Rough figures, taken from calculations and perturbed at random.

The binding energy (positive = bound) for (Al_La–Al_La)[+1] formed from Al_La[0] + Al_La[+1] obtained with approximate PBE0 for the complex formed by Al replacing La and Al replacing La in hexagonal La2O3 (P-3m1, #164) is -0.02 eV.
We report the approximate r2SCAN binding energy (positive = bound) for (C_O–Nb_Zr)[+7] formed from C_O[+6] + Nb_Zr[+1] for the complex formed by Nb replacing Zr and C replacing O in baddeleyite (ZrO2) (remark: C_O–Nb_Zr(+7) may not be converged; C_O(+6) may not be converged) as about -0.76 eV.
Note on P on Te's site next to P on Te's site in ZnTe (F-43m): binding energy (positive = bound) for E_F at midgap with approximate HSE06 is -0.2 eV.
Using approximate HSE06, we find that the binding energy (positive = bound) for E_F at the CBM for Sc on Zr's site next to Si on Zr's site in monoclinic ZrO2 (P21/c) (remark: some electrons of Sc_Zr–Si_Zr(-3) may be the host's own; some electrons of Si_Zr(-2) may be the host's own) is about 0.2 eV.
Estimated binding energy (positive = bound) for Fermi level at the host's own trapped hole's level for the complex formed by Si replacing Ga and Al replacing Ga in beta-Ga2O3 (approximate HSE06): about -0.1 eV.
For Al on Zn's site next to a vacancy of In in InGaZnO4 (P2/m, an ordered alloy) (remark: Al_Zn–v_In can rearrange into a lower defect), the binding energy (positive = bound) for (Al_Zn–V_In)[−2] formed from Al_Zn[+1] + V_In[−3] expected from approximate r2SCAN is 0.84 eV.
Method: approximate HSE06; property: binding energy (positive = bound) for (F_O–N_O)[0] formed from F_O[+1] + N_O[−1]; structure: the complex formed by N replacing O and F replacing O in periclase (MgO); value: about 0.37 eV.
The binding energy (positive = bound) for (Sn_Hf–N_i)[+2] formed from Sn_Hf[0] + N_i[+2] that approximate HSE06 assigns to the complex formed by a N interstitial and Sn replacing Hf in monoclinic HfO2 (P21/c, #14) (remark: N_i can rearrange into a lower defect) is about 0.06 eV.
For the complex formed by a H interstitial and Sr replacing La in rhombohedral LaAlO3, the binding energy (positive = bound) for (Sr_La–H_i)[−2] formed from Sr_La[−1] + H_i[−1] at the approximate PBE0 level of theory is about 0.0 eV.
The approximate HSE06 number for the binding energy (positive = bound) for (Al_Zn–V_Te)[+1] formed from Al_Zn[+1] + V_Te[0] of the complex formed by a Te vacancy and Al replacing Zn in cubic ZnTe (remark: Al_Zn–v_Te can rearrange into a lower defect; v_Te can rearrange into a lower defect) is 0.20 eV.
We consider Al on Zn's site next to a vacancy of O in wurtzite ZnO (P63mc), for which the approximate HSE06 binding energy (positive = bound) for E_F at the CBM is -0.53 eV.
Turning to the complex formed by an O interstitial and a substitutional Sb atom in c-Si, the approximate HSE06 binding energy (positive = bound) for E_F at the VBM amounts to about -0.18 eV.
For the binding energy (positive = bound) for (F_O–H_i)[−2] formed from F_O[−1] + H_i[−1] for F on O's site next to interstitial H in wurtzite BeO (P63mc), the approximate HSE06 value is about 0.3 eV.
